Estimates from a network trained on simulations.

crystal	space group	case	functional	remark	result
orthorhombic Ba₂Sc₂Se₅	Ima2, no. 46	Se(Sc) center	ML-HSE06 hybrid DFT	further charges may be stable	transition level above valence band (+1/0) 0.55 eV
triclinic Li₂Zn₅Si₅O₁₆	P1, no. 1	-	ML-r²SCAN+U	-	bulk modulus 75 GPa